Approximate values: calculated results with some random noise added.

With approximate hybrid DFT (HSE06), the E_mig within the (1 0 0) plane for interstitial N diffusion in monoclinic zirconia (3- charge state) (remark: The r2SCAN search in 96 sites also met a path whose top is at only about 1.2 eV) is 2.50 eV.
Based on approximate DFT (r2SCAN), the E_mig within the (-1 0 2) plane for Na migration by the interstitial mechanism in HfO2 (P21/c, monoclinic, charge +1) is estimated at 2.6 eV.
The approximate hybrid DFT (HSE06) result for the E_mig within the (0 0 1) plane of H migration by the interstitial mechanism in BeO (P63mc, wurtzite, charge +1) is about 0.53 eV.
The approximate DFT (r2SCAN) result for the migration barrier height along [0 0 1] of interstitial Mn diffusion in rutile titanium dioxide (3+ charge state, unpaired electrons: 4) is 0.12 eV.
Estimated migration barrier height along [1 0 0] for interstitial Ta diffusion in rutile tin dioxide (5+ charge state) (remark: r2SCAN's barrier changed by -0.42 eV from the smaller supercell to the larger, so it may not be converged in the cell's size; The lowest form's or the saddle's largest moves, in the smaller cell and then in HSE06, add up to over 0.8 Å, so HSE06's value is less sure) (approximate DFT (r2SCAN)): 1.73 eV.
